| crystal | space group | method | density of states at the Fermi level [per eV per atom] |
|---|---|---|---|
| La2Ag3Al3 | Pmmm | ML-DFT-r2SCAN | 0.548 |